Estimates, from a fitted model

Columns: ML-estimated enthalpy of formation [eV/atom]; ML-estimated thermal conductivity [W/m·K]; ML-estimated volume per atom V₀ [Å³/atom]; ML-estimated linear coefficient of thermal expansion [ppm/°C]
MgH4Br2O2, -1.36, 1.60, 14.37, 28.7
Ag9Na6P8O32, -1.77, 2.65, 13.14, 17.6
Ti0.36Sn0.64O2, -2.41, 17.4, 11.34, 5.2
Ag0.1125Li0.6375CoO2, -1.52, 5.8, 9.04, 12.5
AsNO, -0.47, 11.8, 14.89, 11.9
Mg0.48Zn0.52O, -2.44, 15.9, 11.39, 6.9
YGe2, -0.66, 14.3, 20.6, 14.4
CuEu2Si2O7 (#113), -3.02, 3.54, 13.35, 8.1
Zn3FeCl8, -1.35, 1.43, 23.8, 19.5
Au2Zn, -0.18, 124, 16.08, 20.0
TbCaO3, -3.44, 3.57, 13.84, 10.2
Pr2Sr2O5, -3.40, 1.51, 16.50, 11.9
Mn3Ga2Si3O12, -2.65, 3.64, 10.16, 6.5
Ta0.2W0.8, -0.08, 119, 16.17, 5.1
YbSe2, -1.59, 3.54, 23.2, 15.1
Ni20Pr3Sr, -0.21, 29.4, 14.25, 12.4
Sn6Ga2Ce4Li3, -0.66, 1.46, 24.6, 16.9
CuPb, 0.04, 49.6, 20.3, 19.1
FeCrO4, -1.72, 5.3, 12.28, 10.7
SrSc2, -0.02, 9.8, 33.1, 15.3
Rh2Zr5, -0.56, 3.74, 20.2, 9.5
ZnPb0.25Ge0.75O3, -1.76, 3.34, 11.16, 7.7
ReRb2Br6 (#225), -1.23, 0.65, 32.5, 34.8
ScI3, -1.40, 1.24, 38.3, 24.7
K2ZnO2, -1.60, 2.47, 17.80, 21.2
CoKS2, -0.85, 4.11, 22.2, 18.3
B11Au2, -0.02, 36.9, 8.72, 5.9
Ir5Ti, -0.47, 48.4, 14.31, 6.8
DyTeAg3SbS3, -0.69, 0.340, 23.7, 13.6
Fe2Sr3, 0.16, 1.88, 35.5, 22.5
BrH4HO2 (#53), -0.93, 1.67, 11.39, 31.7